SnF2 (P41212) was studied in ML-HSE06, where its predicted band gap Eg equals 4.4 eV.